Estimated by a model fitted to DFT

With ML-predicted HSE, we obtain for the complex formed by silver on the zinc site and an interstitial chromium atom in wurtzite ZnO (P63mc) a binding energy (isolated defects minus complex) for (Ag(Zn)–Cr(i))^{0} formed from Ag(Zn)^{-} + Cr(i)^{+} of 1.11 eV.

Calculations on the complex formed by an interstitial copper atom and an interstitial lithium atom in diamond cubic Si (Fd-3m) with estimated HSE yield a binding energy (isolated defects minus complex) for (Cu(i)–Li(i))^{2+} formed from Cu(i)^{+} + Li(i)^{+} of -0.23 eV.